Estimates, from a fitted model

Columns: ML-estimated total thermal conductivity [W/(m K)]; ML-estimated enthalpy of formation [eV atom⁻¹]; ML-estimated Debye temperature [kelvin]; ML-estimated melting point [K]
Sr4GdTb4B3O16: 1.76 -3.5 410 2005
Na2NdI2Br3: 0.51 -1.8 140 800
ZrMnAs: 5.5 -0.9 390 1962
Ge2S3: 3.04 -0.42 220 803
Cu0.98InCd0.02Se2 (I-42d): 4.51 -0.52 220 1185
CsNaO: 1.18 -1.3 200 884
Pd5Rh2: 70 0.04 330 1730
In4GeO8 (C2/m): 8.1 -1.9 430 1954
HoSbPt: 3.00 -1.3 260 2014
MgGeAs2: 8.4 -0.34 300 1056
Bi2W3O12: 1.78 -1.9 290 1193
BiFS: 1.26 -1.3 200 936
TaZn4H8N7: 3.23 -0.36 370 965
CrF6 (Pnma): 1.52 -2.0 230 261
Mn0.97S0.03Bi (P63/mmc): 7.4 -0.10 160 998
IrF4: 3.33 -1.5 210 594